Estimates for ideal, clean interfaces

Crystal & Method & Interfacial work of separation [J/m2] \\
\hline
ferroelectric orthorhombic ZrO2(110)/cubic CsAu(110) interface & estimated r2SCAN+rVV10 & 0.77 \\